All values below are estimates from a machine-learned model of what the named method would give, not calculations or measurements. Some random noise has been added.

If ML-estimated HSE06 is used for the Hf interstitial paired with the W interstitial in cubic zinc sulfide, the resulting binding energy E_b (> 0 is attractive) for neutral pair from neutral constituents is 2.28 eV.
If ML-estimated HSE06 is used for a nearest-neighbor Re_Cu–Si_O pair in cuprite red copper oxide, the resulting binding energy (positive if they attract) (between neutral defects) is 2.2 eV.
For reference, the ML-estimated HSE06 binding energy (positive if they attract) (between neutral defects) for vanadium at an interstitial site neighboring a vanadium-for-Ti substitution in rutile (titanium dioxide) is 0.59 eV.
The ML-estimated HSE06 number for the Eb (positive means attraction) for neutral pair from neutral constituents of a Mo interstitial defect paired with Bi on a lattice site in diamond (C) is about 0.5 eV.
Based on ML-estimated HSE06, the E_b (energy released on pairing) for neutral defects for a gold–hafnium defect pair (Au(Si)–Hf(Si)) in beta-trisilicon tetranitride is estimated at 0.3 eV.
The ML-estimated HSE06 data give the binding energy Eb for neutral defects (positive if bound) for interstitial Au paired with interstitial B in zircon-type hafnium(IV) silicate as 2.9 eV.
The ML-estimated HSE06 value of the association energy (neutral pair from neutral constituents, isolated defects minus complex) for Bi on As's site next to Si on As's site in zinc-blende AlAs (F-43m) is -0.02 eV.
The entry for a Se–vacancy defect pair (SeO–VZr) in monoclinic O<sub>2</sub>Zr records the ML-estimated HSE06 binding energy (positive if they attract) (between neutral defects) as 5.9 eV.
Within the ML-estimated HSE06 approximation, the complex binding energy (positive = bound) for neutral pair from neutral constituents for a complex of the B interstitial and a Sb dopant on a Ga site in beta-gallium(III) oxide (C2/m, #12) takes the value about 0.0 eV.
Here the binding energy (energy released on pairing) for neutral defects for the Fe–S complex (Fe_Zr–S_i) in zircon (ZrSiO4) is given by ML-estimated HSE06 as 4.3 eV.
The entry for the Bi–Ba complex (Bi_{S}–Ba_{Zn}) in zinc-blende ZnS records the ML-estimated HSE06 pair binding energy (energy released on pairing) for neutral pair from neutral constituents as -0.4 eV.
Q: What is the ML-estimated HSE06 E_bind (neutral defects, positive = bound) for interstitial Pt next to interstitial Pt in theta-Al2O3 (C2/m)? A: about 1.87 eV.
The ML-estimated HSE06 result for the binding energy (neutral pair from neutral constituents, positive = bound) of the (V_As + Se_As) complex in CuAu-I ordered In₀.₅Ga₀.₅As (P4̄m2, an ordered alloy) is 1.1 eV.
The ML-estimated HSE06 complex binding energy for neutral pair from neutral constituents (energy cost of separating the pair) for a vacancy–Ni defect pair (V_Si–Ni_i) in zirconium(IV) silicate (I41/amd) is 10.3 eV.
The ML-estimated HSE06 functional places the binding energy of the complex (positive = bound) for neutral defects for the F–Te complex (F_i–Te_O) in monoclinic gallium(III) oxide at about 0.0 eV.
Applied to a pair made of F in an interstitial position and Ag in an interstitial position in HfO2 (Pca21), ML-estimated HSE06 gives the binding energy (positive if they attract) (between neutral defects) as 4.5 eV.
